Neural-network predictions for known or invented materials (not calculations).

ML-r2SCAN with HSE06 band edges run on CuBe4CoO6 (space group R-3m), interstitial H, in the growth that favours it most (remark: further charges may be stable) finished: energy of defect formation with the Fermi level at the gap centre = 2.24 eV